Throughout this document, values are a machine-learned model's estimates of what the named functional would produce, not calculations or measurements. Some random noise has been added.

The predicted binding energy (neutral pair relative to its separate neutral parts, positive if bound) for the nearest-neighbour configuration of Y on a host lattice site and the Ru-on-Ge substitution in Ge, using ML-predicted HSE06, is 1.4 eV.
In ML-predicted r2SCAN, the relaxed work of separation (cost per unit area of detaching the film, with the impurity on the more favourable face) associated with the Sn(100)-on-LiNbO3(11-20) (lithium niobate structure) interface carrying 2.4e14 S atoms per square centimetre (remark: not checked against measurements) is 0.3 J/m2.
In the case of Li at an interstitial site as a nearest neighbour of Sb substituting for O in La2O3 (P-3m1), the complex binding energy (sum of the two neutral formation energies minus that of the neutral pair) from ML-predicted HSE06 is 3.1 eV.
In this work, the work of separation after relaxation for Zr(0001) bonded to Hf-ended aluminium diboride-type HfB2(0001) with an amount of B equivalent to 1 ML in between (remark: this method has passed no lab check, and failed one on pairs that react) at the ML-predicted r2SCAN+rVV10 level is 5.4 J/m².
Question: For Al at a site normally held by Ge and an interstitial Ta atom in adjacent positions in the SiGe, ordered as zinc blende (the real alloy is random) lattice, what is the binding energy (energy released when two neutral defects form a neutral pair) in ML-predicted HSE06? Answer: 1.56 eV.
Here the neutral-state binding energy for the Co-on-Hf substitution and a single Ag atom replacing Hf on neighbouring sites in Hf0.5Zr0.5O2 in hafnia's polar orthorhombic form, with Hf and Zr in alternate (001) planes is given by ML-predicted HSE06 as 0.4 eV.
For RuAl(110) on ζ-Fe2N-type Mo2C(111) with a sheet density of 1.2e15 O atoms per cm² trapped beneath the film (remark: this method has passed no lab check, and failed one on pairs that react), we find the ML-predicted r2SCAN+rVV10 impurity-modified work of separation to be 2.1 J/m2.
According to ML-predicted r2SCAN, the interfacial work of separation (both surfaces relaxed, impurity retained by the one that binds it more strongly) for Ag(111) bonded to baddeleyite-type HfO2(001) with O at a coverage of 0.95 ML in between (remark: not checked against measurements) equals about 1.14 J/m2.
